Read every value below as a machine-learned estimate of what the stated method would give, not as a calculation or measurement. Some random noise has been added.

Going by surrogate r2SCAN, the solute segregation energy (energy with the dopant at its preferred interface site less that with it in the semiconductor) for the Ru interstitial at an interface site in the ZrC/Si(111) stack (remark: an idealized interface) should be -1.7 eV.
For reference, the surrogate r2SCAN+rVV10 relaxed separation work (lower of the values for leaving the impurity on the film or on the substrate) for PtCoO2(01-12) (delafossite structure) coated with Pd(001), with 2/3 ML of H at the boundary (remark: this method has passed no lab check, and failed one on pairs that react) is 1.86 J/m².
For the dopant-decorated vacancy B4V in Ge (Fd-3m) with the Li interstitial attached, the surrogate HSE06 trap binding energy (last interstitial only, all species neutral, positive if trapped) is 1.6 eV.
For Y(0001) in contact with rock salt-type MgO(001) across an interface containing an amount of S equivalent to 0.75 ML (remark: not checked against measurements), the relaxed film-substrate work of separation expected from surrogate r2SCAN is about 0.3 J/m².
Based on surrogate HSE06, the neutral-pair binding energy (positive when the pair is more stable than its separate neutral parts) for an interstitial Hf atom and one Si atom in place of a host F atom side by side in fluorite CaF2 is estimated at 2.7 eV.
Evaluating the work of separation (relaxed separated slabs minus the joined interface, per unit area, with the impurity on its preferred side) for NiAl(110) on C40-type VSi2(11-21) with a sheet density of 9.5e14 C atoms per cm² where the two meet (remark: this method has passed no lab check, and failed one on pairs that react) with surrogate r2SCAN+rVV10 gives about 2.2 J/m2.
Using surrogate HSE06, we find that the neutral-pair binding energy for a complex of an extra C atom between lattice sites and an extra Mn atom between lattice sites at nearest-neighbour separation in zinc-blende GaAs is 2.59 eV.
The table lists the surrogate HSE06 pairwise binding energy for the 1NN complex of the Al interstitial with the O monovacancy in La2O3 (P-3m1) (remark: all defects neutral) as 1.08 eV.
